These calculated values have been blurred a little, so none is exact

Crystal & Space group & System & Method & Remark & Result \\
\hline
monoclinic gallium(III) oxide & - & pair made of substitutional Be on the Ga site and substitutional Be on the Ga site & approximate HSE06 & the host may rearrange around Be_Ga–Be_Ga(+2); the host may rearrange around Be_Ga–Be_Ga(+1) & transition level above valence band (+2/+1) 0.14 eV \\
alpha-quartz silica & - & pair made of a Si vacancy and substitutional C on the Si site & approximate HSE06 & C_Si–v_Si(-2) has rearranged away from the named sites; the host may rearrange around C_Si–v_Si(-2); C_Si–v_Si(-2) may not be converged; C_Si–v_Si(-3) may not be converged; C_Si–v_Si can rearrange into a lower defect & transition level above valence band (-2/-3) 5.79 eV \\
rock-salt magnesium oxide & - & pair made of substitutional Na on the Mg site and substitutional N on the O site & approximate HSE06 & - & transition level above valence band (-1/-2) 3.15 eV \\
diamond cubic Si & Fd-3m & As on Si's site next to C on Si's site & approximate HSE06 & - & transition level above valence band (+1/0) 0.72 eV \\
beta-silicon nitride & - & pair made of a Si-on-N antisite defect and substitutional Hf on the Si site & approximate HSE06 & - & transition level above valence band (-1/-2) 4.77 eV \\
wurtzite zinc oxide & - & Zn vacancy & approximate HSE06 & - & transition level above valence band (+1/0) 0.09 eV \\
IGZO & P2/m, No. 10 & pair made of the O self-interstitial and substitutional Al on the Ga site, an ordered alloy & approximate HSE06 & - & transition level above valence band (+2/+1) 0.39 eV \\
zircon-type hafnium silicate & - & pair made of an O vacancy and a Si-on-Hf antisite defect & approximate HSE06 & - & transition level above valence band (+2/0) 3.32 eV \\
HZO & Pc, No. 7 & pair made of an O vacancy and substitutional Sc on the Hf site, an ordered alloy & approximate HSE06 & - & transition level above valence band (-1/-2) 5.12 eV \\
carbon & Fd$\bar{3}$m, No. 227 & pair made of H in an interstitial position and B at a substitutional site & approximate HSE06 & - & transition level above valence band (-1/-2) 4.73 eV \\
corundum (aluminum oxide) & - & pair made of the O self-interstitial and substitutional Si on the Al site & approximate HSE06 & - & transition level above valence band (-1/-3) 7.12 eV \\
rhombohedral perovskite LAO & - & pair made of substitutional N on the O site and substitutional Ca on the La site & approximate HSE06 & the host may rearrange around Ca_La–N_O(+1) & transition level above valence band (+1/-1) 2.23 eV \\